# Values estimated by a neural network (not simulated directly)

When a Rh_Mg center in BaSr₂MgSi₂O₈ (P3̄m1) is calculated with ML-r2SCAN with HSE06 band edges (remark: further charges may be stable), the transition level above valence band (+1/0) is 2.56 eV.
We ran ML-DFT-r2SCAN on LuInO₁₂ (C2/c) and found that its mean linear thermal expansion at 300 K is 31.8 ppm/K.
We ran ML-PBEsol+SOC on Pt₃AuHgIn (C2/m) and found that its resistivity at 300 K is 9.5 μΩ cm.
We ran ML-r2SCAN+rVV10 on BaSr₃Ca₂Se₄S₂ (Cmc2₁) and found that its mean lattice thermal conductivity with one isotope of each element at 300 K by the Boltzmann equation in r2SCAN is 3.7 W/(m K).
We ran ML-DFT-HSE06 on Br on Se's site in CuInSeS (Cc) (remark: further charges may be stable) and found that its transition level above valence band (+1/0) is 0.98 eV.
When the PbTiO₃/Pb₀.₅Ba₀.₅TiO₃ interface grown on Ba₀.₅Ca₀.₅TiO₃(001) is calculated with an ML model of a dielectric-dependent hybrid+SOC (remark: this method failed a lab check), the hole barrier from the first layer into the second is 0.15 eV.
We ran ML-HSE06+SOC on Si0.53125Ge0.46875/Hg0.125Mg0.875S0.625Te0.375 on Si0.03125Ge0.96875(001) (remark: this method failed a lab check) and found that its hole barrier from the first layer into the second is 0.88 eV.
When Ca₂ZnP₂ (Cmc2₁) is calculated with ML-DFT-r2SCAN, the bulk modulus is 57 GPa.
We ran ML-r2SCAN with HSE06 band edges on the ZrB₁₂–AlGaN₂ (0001̄) interface (remark: this method failed a lab check) and found that its electron barrier is 0.78 eV.
When amorphous Mg0.7Y0.3O1.15 on 4H-SiC is calculated with ML-r2SCAN with hybrid band edges (remark: a learned potential made the glass; this method failed a lab check), the electron barrier is -0.06 eV.
We ran ML-DFT-r2SCAN on a single tantalum impurity atom in Mn (I4̄3m) and found that its heat of solution from its element is -0.21 eV.
When RbRhYTe₃ (Cmcm) is calculated with ML-r2SCAN+rVV10, the predicted band gap is 0.00 eV.